Output of a DFT surrogate for real and hypothetical materials:

amorphous S22P78 was studied in ML-r²SCAN with HSE06's shift (remark: a learned potential made the glass; this method failed a lab check), where its estimated Tauc optical gap equals 1.83 eV.